Estimated by a model fitted to DFT

crystal	system	theory	migration barrier [eV]
3C-SiC	interstitial Ru atoms carrying total charge 0	ML-r2SCAN	2.28